Properties predicted by machine learning (not first-principles results)

According to ML-HSE06, In on Mn's site in ZnMnTe2 (space group P3m1) (remark: further charges may be stable) has a transition level above valence band (+1/0) of 1.36 eV.
At the ML-r2SCAN+rVV10 with HSE06 band edges level, a Sn-on-Sr antisite defect in SnSr2S5 (space group P2_12_12) (remark: further charges may be stable) shows a transition level above valence band (+1/0) of 0.54 eV.
At the ML-HSE06 level, a vacancy on the O sublattice in Bi2SrO4 (space group Fd-3m) (remark: further charges may be stable) shows a transition level above valence band (+1/0) of 2.27 eV.
According to ML-HSE06, the Fe interstitial in BN (space group F-43m) (remark: further charges may be stable) has a transition level above valence band (+1/0) of 4.07 eV.
According to ML-DD-RSH-CAM, substitutional P on the S site in SrS3 (space group P-42_1m) (remark: further charges may be stable) has a transition level above valence band (+1/0) of 0.78 eV.
According to ML-r2SCAN with HSE06 band edges, substitutional Pm on the Ni site in NiBaO3 (space group P6_3/mmc) (remark: further charges may be stable; 4f levels left out) has a transition level above valence band (+1/0) of 1.42 eV.
According to ML-DD-RSH-CAM, a Sn-on-P antisite defect in chalcopyrite SnBeP2 (remark: further charges may be stable) has a transition level above valence band (+1/0) of 0.34 eV.
At the ML-r2SCAN with HSE06 band edges level, In on Cd's site in Mg2HgCdSe4 (space group I-42m) (remark: further charges may be stable) shows a transition level above valence band (+1/0) of 1.98 eV.
At the ML-r2SCAN with HSE06 band edges level, substitutional Tl on the Ga site in Ga2Cu2Se3S (space group C2) (remark: further charges may be stable) shows a transition level above valence band (+1/0) of 0.01 eV.
At the ML-HSE06 level, substitutional Cl on the O site in LuSeO3F (space group P2_1/m) (remark: further charges may be stable) shows a transition level above valence band (+1/0) of 2.32 eV.
At the ML-r2SCAN with HSE06 band edges level, a vacancy on the vanadium sublattice in VSn2YLa12O24 (space group R-3) (remark: further charges may be stable) shows a transition level above valence band (+1/0) of 0.45 eV.
According to ML-r2SCAN with HSE06 band edges, S on Ga's site in Li2GaBS4 (space group I-4) (remark: further charges may be stable) has a transition level above valence band (+1/0) of 1.21 eV.
At the ML-DD-RSH-CAM level, Al on Zn's site in Cu2ZnSiS4 (space group I-42m) (remark: further charges may be stable) shows a transition level above valence band (+1/0) of 2.88 eV.
At the ML-DD-RSH-CAM level, substitutional O on the Se site in CdAg2GeTeSe3 (space group Cm) (remark: further charges may be stable) shows a transition level above valence band (+1/0) of 0.04 eV.
At the ML-HSE06 level, a S-on-In antisite defect in TiInCuS3 (space group P2_1/m) (remark: further charges may be stable) shows a transition level above valence band (+1/0) of 0.27 eV.
At the ML-DD-RSH-CAM level, a vacancy on the O sublattice in TiSr2O4 (space group P4_122) (remark: further charges may be stable) shows a transition level above valence band (+1/0) of 4.93 eV.
According to ML-HSE06, a native Sr interstitial in SrBa3Si2 (space group Ibam) (remark: further charges may be stable) has a transition level above valence band (+1/0) of 0.31 eV.
At the ML-r2SCAN with HSE06 band edges level, a vacancy on the Cs sublattice in NbCuCs2S4 (space group Imm2) (remark: further charges may be stable) shows a transition level above valence band (+1/0) of 0.25 eV.
According to ML-HSE06, Gd vacancy in GdVO4 (space group Cmcm) (remark: further charges may be stable) has a transition level above valence band (+1/0) of 1.30 eV.
At the ML-r2SCAN with HSE06 band edges level, Al on Be's site in BeGeAs2 (space group I-42d) (remark: further charges may be stable) shows a transition level above valence band (+1/0) of 1.30 eV.
According to ML-r2SCAN with HSE06 band edges, substitutional O on the P site in AlCaSr2P3 (space group P4/mmm) (remark: further charges may be stable) has a transition level above valence band (+1/0) of 1.05 eV.
According to ML-HSE06, substitutional Cl on the O site in In2BaO4 (space group P2_1/c) (remark: further charges may be stable) has a transition level above valence band (+1/0) of 2.71 eV.
According to ML-r2SCAN with HSE06 band edges, O vacancy in Rb2HfO3 (space group Cmcm) (remark: further charges may be stable) has a transition level above valence band (+1/0) of 3.66 eV.
According to ML-HSE06, interstitial P in Mg3Ga2P4 (space group C2/c) (remark: further charges may be stable) has a transition level above valence band (+1/0) of 0.59 eV.